Rough figures, taken from calculations and perturbed at random.

The approximate HSE06 hybrid DFT prediction for the metastable (2−/3−) CTL above the VBM of C on O's site next to Ga on Hf's site in HfZrO4 (Pc, an ordered alloy) is about 3.47 eV.
The table lists the approximate r2SCAN meta-GGA highest TS energy among impurity hops for diffusion of Ti-site Hf via Ti vacancies in titanium dioxide (TiO2) (#136, rutile, q = -4) as 1.88 eV.
The approximate r2SCAN meta-GGA functional places the E_bind (energy cost of separating the pair) for Cl_{O}^{+} + V_{O}^{2+} → (Cl_{O}-V_{O})^{3+} for the complex formed by Cl substituting for O and an O vacancy (ClO–VO) in monoclinic zirconia at 0.86 eV.
For the electron barrier height shift for Sb substituting for Si in atomic plane 3 of the interface between amorphous Ti0.50(Si,Ge)0.50 and Si0.5Ge0.5 (site 2, coordinated by 2 Ge and 2 Si, sample 12), the approximate r2SCAN (Ansatz, on VASP's structure, k points: 4, spin orbit: False) value is -0.76 eV.
The table lists the approximate r2SCAN meta-GGA metastable (+/0) CTL above the VBM for the complex formed by F substituting for C and vanadium substituting for Si in 4H-silicon carbide as 0.81 eV.
For Ru2Si(010) (Pnma)/SrBi2O4(100) (C2/m) (remark: this method failed a lab check: work of separation), approximate r2SCAN+rVV10 gives the work of separation W_sep as about 1.02 J/m2.
Result for Be3Bi on amorphous HfSiO4 (remark: a learned potential made the glass), approximate r2SCAN meta-GGA level, W_sep (unrelaxed): 1.5 J/m2.
Within the approximate r2SCAN meta-GGA approximation, the E(d = 4.19 Å) − E(nearest pair) for q = -4 (lowest found) for the complex formed by N substituting for O and an Y vacancy (NO–VY) in C-type yttrium oxide (remark: N_O–v_Y(-4) may not be converged) takes the value -0.81 eV.
Approximate r2SCAN meta-GGA puts the highest TS energy among impurity hops for diffusion of Ag-site Nb via Ag vacancies in silver (Ag) (#225, fcc) at about 0.95 eV.
Within approximate HSE06 hybrid DFT, the E_mig along [0 0 1] for diffusion of O-site S via O vacancies in silica (SiO2) (#154, α-quartz, q = 0) (remark: At the highest saddle the closed shell isn't the lowest electronic state) comes to about 5.41 eV.
If you need the E_bind (energy cost of separating the pair) for neutral defects for the complex formed by F substituting for O and Zn substituting for Sn (FO–ZnSn) in tetragonal rutile tin dioxide, approximate HSE06 hybrid DFT gives about 3.04 eV.
Next is diffusion of Au-site Cu via Au vacancies in gold (Au) (#225, fcc), where approximate r2SCAN meta-GGA puts the activation energy for diffusion at about 1.4 eV.
The approximate PBE0 result for the (+/0) CTL above the VBM of the complex formed by an Al vacancy and an O vacancy (VAl–VO) in alpha-alumina is 1.6 eV.
Note that the approximate r2SCAN with HSE06 band edges φ_Bp for AlGaAs2(001) contacted by Pt3Ga (remark: this method failed its lab check) is 0.59 eV.
In the case of As replacing N at the interface between In0.25Ga0.75N and the GaN(0001) substrate (0.71 × 10¹⁴ atoms per square centimeter), the dopant energy at the interface relative to that in bulk In0.25Ga0.75N from approximate r2SCAN meta-GGA is 0.01 eV.
With approximate HSE06 hybrid DFT, the E_bind (energy cost of separating the pair) for neutral defects for the complex formed by P substituting for Ge and a H interstitial defect (P_{Ge}–H_{i}) in zinc-blende Si0.5Ge0.5 (chemically ordered alloy) is about 1.38 eV.
The entry for Hf on In's site next to Hf on In's site in InGaZnO4 (P2/m, an ordered alloy) records the approximate HSE06 hybrid DFT E_bind (energy cost of separating the pair) for neutral defects as 0.32 eV.
For the complex formed by La substituting for Zr and a H interstitial defect (La_{Zr}–H_{i}) in zircon-type ZrSiO4, the approximate HSE06 hybrid DFT metastable (−/2−) CTL below the CBM is about 2.84 eV.
